orthorhombic Ti₃HfDy₃GdO₁₄ (Pmm2) by ML-DFT-r2SCAN -> ΔEf -3.7 eV per atom
rhombohedral intermetallic Cs₂Zn₃Sn₂ (R3̄m) by ML-DFT-r2SCAN -> ΔEf -0.2 eV per atom